Mg2Cu4Au3 [C2/m], neutral Au vacancy, Au-rich / ML-r2SCAN / formation energy E_f 1.16 eV
Ta3In4Ga3B12 [No. 55] / ML-r2SCAN / shear modulus 58 GPa